Surrogate-model predictions

Task: estimate the estimated HSE06 result for Au atom at an interstitial site [0] in HfO2 (polar orthorhombic).
Answer: diffusion barrier 1.29 eV

Q: What does ML-HSE06 give for a complex of Cl substituting for C and Sn in place of one Si atom in 4H-SiC in P63mc?
A: The binding energy (Fermi level at mid-gap) is 0.02 eV.